# Approximate values from a learned model for real and hypothetical materials

ML-HSE06 + spin-orbit coupling run on interface of Si0.75Ge0.25 with Si0.1875Ge0.8125 on Si(001) (remark: this method failed a lab check) finished: hole barrier from the first layer into the second = -0.59 eV
ML-r2SCAN run on Sc2Cr2C3 (space group C2/m), neutral Cr vacancy, Cr-rich finished: formation energy = 3.06 eV
ML-r2SCAN+rVV10 run on melt-quenched amorphous BaScOxNy (Ba:Sc = 55:45, O:N = 41:59) (remark: a learned potential made the glass) finished: density = 4.72 g/cm³
ML-r2SCAN+rVV10 run on amorphous W67Ti33 oxide (remark: a learned potential made the glass) finished: formation energy = -2.52 eV/atom
ML-HSE06 + spin-orbit coupling run on interface of In0.0625Al0.9375N with In0.125Ga0.875N on AlN(10−10) (remark: this method failed a lab check) finished: hole barrier from the first layer into the second = -0.94 eV
ML-r2SCAN+U run on Ba2SbIrO6 (space group No. 225) finished: hole mass = 2.40 m_e
ML-r2SCAN with HSE06 band edges run on Mg3ZnO4 (magnesium zinc oxide) (space group No. 123), substitutional Cl on the O site (Cl_{O}) (remark: further charges may be stable) finished: transition level above valence band (+1/0) = 4.53 eV
ML-HSE06 run on Sn4Se3S5 (space group Cm) finished: estimated band gap = 1.51 eV